- As₂Ca (P2₁/c), migration of the Ca vacancy, path: the easiest: ML-r2SCAN on a learned potential's paths activation energy for migration 0.80 eV
- AuVP2O6 (C2/c), Au migration by the vacancy mechanism, charge: 1, path: the easiest: ML-HSE06 on a learned potential's paths activation energy for migration 1.09 eV
- HgPt₂S₃ (P3̄m1), interstitial S (Sᵢ) diffusion, path: the easiest: ML-r2SCAN+rVV10 on a learned potential's paths activation energy for migration 0.63 eV
- Dy₂MgO₁₂Ti₄ (P1̄), migration of the Mg vacancy, ion charge: 2, path: the easiest: ML-r2SCAN on a learned potential's paths activation energy for migration 2.06 eV
- barium orthotitanate (I4/mmm), migration of the O vacancy, ion charge: -2, path: the easiest: ML-HSE06 on a learned potential's paths activation energy for migration 0.62 eV
- CoCuLa₂Zn (P2₁/m), migration of the La vacancy, path: the easiest: ML-r2SCAN on a learned potential's paths activation energy for migration 0.61 eV
- CdMn₄Se₅ (R3m), interstitial Se (Seᵢ) diffusion, path: the easiest: ML-HSE06 on a learned potential's paths activation energy for migration 0.42 eV
- Gd3Al5O12 (Ia-3d), Gd migration by the vacancy mechanism, charge: 3, path: the easiest: ML-r2SCAN on a learned potential's paths activation energy for migration 3.25 eV
- magnesium orthosilicate (Pbam), migration of the O vacancy, ion charge: -2, path: the easiest: ML-HSE06 on a learned potential's paths activation energy for migration 1.00 eV
- AlCa₂NbO₆ (I4̄m2), migration of the O vacancy, ion charge: -2, path: the easiest: ML-HSE06 on a learned potential's paths activation energy for migration 0.64 eV
- BP₂Rb₃ (C2/c), interstitial Rb (Rbᵢ) diffusion, ion charge: 2, path: the easiest: ML-r2SCAN on a learned potential's paths activation energy for migration 0.21 eV
- F₂Mn₂Ni₂OSe₂ (I4̄), interstitial Ni (Niᵢ) diffusion, ion charge: 2, path: the easiest: ML-HSE06 on a learned potential's paths activation energy for migration 0.48 eV
- hafnium oxide (Pbca), migration of the O vacancy, ion charge: -2, path: the easiest: ML-HSE06 on a learned potential's paths activation energy for migration 0.67 eV
- MoIr2 (P6222), Ir migration by the interstitial mechanism, path: the easiest: ML-HSE06 on a learned potential's paths activation energy for migration 0.82 eV
- Mg₂O₃Zn (I4/mmm), interstitial Mg (Mgᵢ) diffusion, ion charge: 2, path: the easiest: ML-r2SCAN on a learned potential's paths activation energy for migration 0.71 eV
- O₇ReSm₃ (Amm2), migration of the Sm vacancy, ion charge: 2, path: the easiest: ML-r2SCAN on a learned potential's paths activation energy for migration 2.10 eV